1. monoclinic PbH3SBr3 (Cm), Se_Br: ML-HSE06 (remark: further charges may be stable) (-1/0) thermodynamic transition level above the valence band edge 0.91 eV
2. orthorhombic Ca2NiSn2 (Pmmn): ML-r2SCAN incompressibility 53 GPa
3. hexagonal scandium (Sc) (P6_3/mmc), dilute Ag solute: ML-r2SCAN solution energy referenced to the solute's elemental chemical potential -0.12 eV
4. triclinic ZnGa3AsS4 (P1): ML-r²SCAN+rVV10 (remark: without LO-TO splitting) highest Γ-point phonon frequency 371 1/cm